NiPdMo2 (space group P21/m), neutral V(Ni) defect, nickel-rich environment
functional: ML-r2SCAN
formation energy: 2.14 eV

a-HfO2 covered by Hf3Ta, with 7 O/nm² at the interface
functional: ML-r2SCAN
remark: a learned potential made the glass
ideal work of separation with unrelaxed surfaces: 3.06 J/m²

Mg3GeSe8 (space group Cm), temp. 300 K
functional: ML-r²SCAN+rVV10
κ_lat without phonon-isotope scattering: 2.49 W/(m·K)

amorphous Y43Se34Al23 oxynitride with 33% N
functional: an ML model of a learned potential
mass density (ρ): 4.58 g/cm3

SnSeS (space group P3m1), N(Se) defect
functional: ML-r²SCAN+rVV10 with HSE06 band edges
remark: further charges may be stable
(0/−1) level relative to the valence band maximum: 0.92 eV

RbPbAsO4 (space group Pnma), V(Rb) defect
functional: ML-r²SCAN with HSE06 band edges
remark: further charges may be stable
(0/−1) level relative to the valence band maximum: 1.11 eV

LaNi3/Si(001) Schottky contact, with Te segregated at the interface
functional: ML-r2SCAN
interface energy: -0.78 J/m²

KAgV2O6 (space group P21/c), neutral v(O) defect, oxygen-rich environment
functional: ML-HSE06
formation energy: 3.41 eV

a-HfO2 covered by WCo
functional: ML-r2SCAN
remark: a learned potential made the glass
ideal work of separation with unrelaxed surfaces: 2.81 J/m²

NaV4S8 (space group R-3m), neutral v(V) defect, vanadium-rich environment
functional: ML-r2SCAN
formation energy: 3.96 eV

Tm2GeO5 (space group Pnma)
functional: ML-r2SCAN
shear modulus G: 85 GPa

β-AlGaO3–β-(Al0.75In0.25)2O3 heterointerface grown on β-Ga2O3(010)
functional: an ML model of a dielectric-dependent hybrid+SOC
remark: this method failed a lab check
VBO (β-AlGaO3 relative to β-Al1.5In0.5O3): 0.24 eV

PbThC (space group P4/nmm)
functional: ML-HSE06
formation enthalpy: -0.39 eV atom⁻¹

TiSbS3 (space group C2/m)
functional: ML-r²SCAN+rVV10
m_e*: 1.09 mₑ

Al2Cr3CuRuSeS9 (space group Cc)
functional: ML-r2SCAN
effective hole mass: 2.83 mₑ

Lu5NbV2 (space group P321)
functional: ML-r2SCAN
ħω_p: 1.55 eV

BeCu/O-terminated diamond(001) Schottky contact
functional: ML-r2SCAN
interface energy: -4.62 J/m²

V3Pt/Ge(110) Schottky contact
functional: ML-r2SCAN
interface energy: 0.89 J/m²

Ba-Al-O-N glass (cation ratio Ba:Al = 53:47, N/(N+O) = 0.29)
functional: ML-r²SCAN with HSE06's shift
remark: a learned potential made the glass; this method failed a lab check
predicted E_Tauc: 3.16 eV

RbLi2PSe4 (space group I-42m)
functional: ML-HSE06
electronic contribution to the dielectric constant: 4.32

TaSe3 (space group P21/m), (101) face
functional: ML-r²SCAN+rVV10
work function: 5.26 eV

β-(Al0.75Ga0.25)2O3–β-Al0.5In0.25Ga1.25O3 heterointerface grown on β-Al0.25In0.25Ga1.5O3(010)
functional: an ML model of a dielectric-dependent hybrid+SOC
remark: this method failed a lab check
CBO (β-Al0.5In0.25Ga1.25O3 relative to β-Al1.5Ga0.5O3): -1.19 eV

CaSc2Te (space group R-3m), (10-17) face
functional: ML-r2SCAN
work function: 3.02 eV

Cs2SrGeO3 (space group P21/m)
functional: ML-r2SCAN
clamped-ion permittivity ε_∞ computed with the r2SCAN functional: 3.48